Learned estimates of DFT results for possibly hypothetical materials (not simulated directly)

Task: estimate the ML-r2SCAN+rVV10 with HSE06 band edges result for R-3m RbErS2(10-14) on R-3m CuAlO2(01-12), fit 2 (remark: 4f levels left out).
Answer: valence offset (film less substrate) 0.12 eV

Q: What does ML-HSE06 + spin-orbit coupling give for AlP0.6875Sb0.3125/AlAs0.5625Sb0.4375 on GaAs(001) (remark: this method failed a lab check)?
A: The hole barrier from the first layer into the second is -0.34 eV.

Q: What does ML-r²SCAN give for orthorhombic K3V4 (space group No. 43)?
A: The shear modulus is 6.7 GPa.

Task: estimate the ML-r2SCAN+rVV10 result for P4H6O3 (space group P21/c).
Answer: mean electron effective mass 1.82 m_e